Properties predicted by machine learning for materials that may not exist

At the ML-HSE06 level, ScGaTa2O8 [I-4m2] shows a predicted band gap of 4.76 eV.

At the ML-HSE06 level, BaCa2(PO4)2 [R-3] shows a predicted band gap of 7.46 eV.

At the ML-HSE06 level, ruthenium tantalum oxide (RuTa2O7) [P-1] shows a predicted band gap of 1.62 eV.

At the ML-HSE06 level, Cs16Pb4Zr3O12 [P-43n] shows a predicted band gap of 2.13 eV.

At the ML-HSE06 level, KBi(PdO3)2 [P2_1] shows a predicted band gap of 2.05 eV.

According to ML-HSE06, silver magnesium chromium fluoride (AgMgCrF6) [P-31c] has a predicted band gap of 4.92 eV.

At the ML-HSE06 level, La4Ni5In intermetallic [P4/mmm] shows a predicted band gap of 0.00 eV.

According to ML-HSE06, CoSc3(BO3)4 [P-1] has a predicted band gap of 3.51 eV.

At the ML-HSE06 level, radium sodium gallium hydride (Ra3Na5Ga2H17) [Pm-3m] shows a predicted band gap of 3.09 eV.

At the ML-HSE06 level, hafnium chromium antimonide (Hf6CrSb2) [P-62m] shows a predicted band gap of 0.00 eV.

At the ML-DD-r2SCANH with spin-orbit coupling level, zirconium tin sulfide (ZrSn2S4) [Pbam] shows a predicted band gap of 1.56 eV.

According to ML-HSE06, SbP4O12 [C2/c] has a predicted band gap of 1.56 eV.

According to ML-HSE06, MoPo2 [P6_3/mmc] has a predicted band gap of 1.03 eV.

At the ML-HSE06 level, Cu3(PO4)2 [R3] shows a predicted band gap of 3.62 eV.

At the ML-HSE06 level, GePb3Se4S4 [C2/m] shows a predicted band gap of 1.07 eV.

At the ML-G0W0 with spin-orbit coupling level, gadolinium yttrium iron oxide (Gd3Y3Fe2O12) [I4mm] shows a predicted band gap of 3.68 eV.